# Surrogate-model predictions for possibly hypothetical materials

We ran ML-r2SCAN+rVV10 on amorphous 62.5SiO2·13.6Nb2O5·14.8BaO·9.1CaO (remark: a learned potential made the glass) and found that its Young's modulus of elasticity is 58 GPa. We ran ML-r2SCAN+rVV10 on a-Si0.71Ca0.29O0.909N0.534 (remark: a learned potential made the glass) and found that its Young's modulus of elasticity is 108 GPa. We ran ML-DFT (r2SCAN) on amorphous W75Ni13Mo12 alloy (remark: a learned potential made the glass; the modulus is about 15% above a fully relaxed glass's) and found that its Young's modulus of elasticity is 211 GPa. When amorphous 58ZnO·28.4SnO2·8.5In2O3·5.1Ga2O3 is calculated with ML-r2SCAN+rVV10 (remark: a learned potential made the glass), the Young's modulus of elasticity is 109 GPa. When amorphous 54HfO2·24.1Ta2O5·21.9Sc2O3 is calculated with ML-r2SCAN+rVV10 (remark: a learned potential made the glass), the Young's modulus of elasticity is 126 GPa. When a-Zr0.57Hf0.23Si0.12Al0.08O1.627N0.222 is calculated with ML-r2SCAN+rVV10 (remark: a learned potential made the glass), the Young's modulus of elasticity is 138 GPa. We ran ML-r2SCAN+rVV10 on a-In49Te51 (remark: a learned potential made the glass) and found that its Young's modulus of elasticity is 30.8 GPa. We ran ML-r2SCAN+rVV10 on a-Si0.94Al0.06O1.133N0.558 (remark: a learned potential made the glass) and found that its Young's modulus of elasticity is 127 GPa. We ran ML-r2SCAN+rVV10 on amorphous 77.3SiO2·22.7Ga2O3 (remark: a learned potential made the glass) and found that its Young's modulus of elasticity is 64 GPa. We ran ML-r2SCAN+rVV10 on amorphous Y37B29N15Pb19 at 2.765 g/cm³ (remark: a learned potential made the glass) and found that its Young's modulus of elasticity is 115 GPa. When amorphous Si74B21Ca5 oxynitride with 19% N is calculated with ML-r2SCAN+rVV10 (remark: a learned potential made the glass), the Young's modulus of elasticity is 77 GPa. We ran ML-r2SCAN+rVV10 on a-Mo9Si67C10H14 (2.339 g/cm3) (remark: a learned potential made the glass) and found that its Young's modulus of elasticity is 125 GPa.